| crystal | space group | system | theory | remark | result |
|---|---|---|---|---|---|
| CoHf4N2Ga | P-6m2 | - | ML-DFT (r2SCAN) | - | predicted band gap 0.00 eV |
| trigonal AlGeP | P3m1, no. 156 | substitutional carbon on the phosphorus site | ML-r2SCAN with HSE06 band edges | further charges may be stable | transition level above valence band (0/-1) 0.05 eV |
| hexagonal Hg₂Ge₂Sb₄Te₁₁ | P-6m2, no. 187 | - | ML-hybrid DFT (HSE06) | - | predicted band gap 0.21 eV |
| Ag₃Mn/a-SiO₂ | - | - | ML-DFT (r2SCAN) | a learned potential made the glass | unrelaxed work of separation 0.20 J/m² |
| cubic Mg₁₅ZnC₈(1 1 0) surface | F-43m, no. 216 | - | ML-DFT (PBEsol) | - | ionization potential 3.52 eV |
| rhombohedral Mg₇Ce(BO₃)₆ | R-3, no. 148 | - | ML-DFT (r2SCAN) | - | shear modulus 68 GPa |
| crystalline Nb₃LuC₄/a-HfO₂ | - | - | ML-DFT (r2SCAN) | a learned potential made the glass; this method failed a lab check | effective work function 4.12 eV |
| amorphous Si83Y11Sr6 oxide | - | - | ML-hybrid DFT (HSE06) | a learned potential made the glass | predicted gap with tail states 5.84 eV |
| triclinic SrNb₃GaSnN₈ | P-1, no. 2 | at T = 300 K | ML-DFT (r2SCAN) | - | isotopically pure lattice thermal conductivity 4.4 W/(m K) |
| monoclinic BaLaAsS | C2/m, no. 12 | - | ML-r2SCAN+rVV10 | - | predicted band gap 0.65 eV |
| Ti5CrRu4 | P4/mmm | - | ML-DFT (r2SCAN) | - | plasma frequency 3.94 eV |
| NiAs on InAlP2(110) | - | - | ML-DFT (r2SCAN) | - | interface energy 0.83 J/m² |
| monoclinic LaNbO₄ | Pc, no. 7 | substitutional rhodium on the lanthanum site | an ML model of the study of a defect (r2SCAN, against HSE06's band edges, with one trapped carrier's self-interaction removed) | further charges may be stable | defect's formation energy in mid-gap, under the growth that favours it 1.96 eV |
| melt-quenched amorphous Si₂₉.₁B₆O₆₀.₄N₄.₅ | - | - | ML-r2SCAN+rVV10 | a learned potential made the glass | Young's modulus 66 GPa |
| C6I5Li2N5 | P21/c | - | ML-hybrid DFT (HSE06) | - | predicted band gap 3.30 eV |
| orthorhombic V₂SiO₄ | Fddd, no. 70 | - | ML-r2SCAN+U | - | hole mass 9.2 m_e |
| chalcopyrite AgInTe₂(110) contacted by tetragonal MnIr(112) | - | - | ML-r2SCAN+rVV10 with HSE06 band edges | this method failed a lab check | electron barrier 0.05 eV |
| Nd5Hf2Co3B5 | Pm | - | ML-DFT (r2SCAN) | 4f levels left out | predicted band gap 0.00 eV |
| In(001)/single-layer ZrSe₂ | - | - | ML-r2SCAN+rVV10 | - | unrelaxed work of separation 0.50 J/m² |
| amorphous Si46Al36Y18 oxynitride with 47% N | - | - | ML-r2SCAN with HSE06's shift | a learned potential made the glass; this method failed a lab check | predicted Tauc gap 4.68 eV |
| P63/mmc InGaO3(11-20) on Fm-3m Rb2TeCl6(110) | - | - | ML-r2SCAN+rVV10 with HSE06 band edges | - | valence offset (film less substrate) -0.25 eV |
| interface between Sc₅Si₃ and ZnO(10-10) | - | - | ML-r2SCAN with HSE06 band edges | this method failed a lab check | electron barrier -0.25 eV |
| monoclinic Ag₂ZnSiO₄ | Pc, no. 7 | substitutional platinum on the zinc site | ML-r2SCAN with HSE06 band edges | further charges may be stable | transition level above valence band (+1/0) 1.14 eV |
| Ca2AlTiSi2O9F | P-1 | - | ML-DFT (r2SCAN) | without LO-TO splitting | highest zone-center phonon frequency 1007 cm⁻¹ |